Neural-network predictions for known or invented materials (not first-principles results):

[ML-r2SCAN] Cs2S (Cmcm), (010) surface: E_vac − E_VBM = 2.68 eV
[ML-r2SCAN] Be2GeS4 (P6_3/mmc), (0001) surface: E_vac − E_VBM = 6.13 eV
[ML-r2SCAN+rVV10] MgBe3Se3S (Pm), (100) surface: E_vac − E_VBM = 6.47 eV
[ML-r2SCAN+rVV10] MoOTe7Cl5 (Pcca), (210) surface: E_vac − E_VBM = 5.75 eV
[ML-r2SCAN] SrBeO2 (Cmce), (010) surface: E_vac − E_VBM = 4.48 eV
[ML-r2SCAN] LaHg2GaSe4 (I-42m), (101) surface: E_vac − E_VBM = 5.41 eV
[ML-r2SCAN] BaSrTe2S6 (P2_1), (10-1) surface: E_vac − E_VBM = 5.21 eV
[ML-r2SCAN+rVV10] Zn2BeS3 (Cmc2_1), (010) surface: E_vac − E_VBM = 6.54 eV
[ML-r2SCAN] Ca9As2S6 (P-31m), (2-1-12) surface: E_vac − E_VBM = 3.61 eV
[ML-r2SCAN] LaBAl2O6 (R32), (10-14) surface: E_vac − E_VBM = 6.54 eV
[ML-r2SCAN] ordered Mg0.25Zn0.75O (P3m1), (01-11) surface: E_vac − E_VBM = 5.67 eV
[ML-r2SCAN+U] Cs2GeOS2 (C2/m), (001) surface: E_vac − E_VBM = 4.60 eV
[ML-r2SCAN] Zn3GaO3N (P3m1), (11-20) surface: E_vac − E_VBM = 5.77 eV
[ML-r2SCAN] ordered Ge0.2Si0.8C (I-4), (210) surface: E_vac − E_VBM = 5.52 eV
[ML-r2SCAN+U] MnTiSiO5 (C2/c), (100) surface: E_vac − E_VBM = 6.25 eV
[ML-r2SCAN] SnP2Se6 (R3), (0001) surface: E_vac − E_VBM = 6.02 eV